Estimates from a network trained on simulations for materials that may not exist (not first-principles results)

Calculations on Zr7AlFeCo (space group P-43m) with ML-r2SCAN yield a ⟨ε2^inter⟩ (800–2500 nm) of 54.9.

With ML-r²SCAN+rVV10, we obtain for AlNiH16C8Cl4O4 (space group C2/c) (T = 300 K) a % of heat-carrying phonon scattering from 4ph processes of 19.8.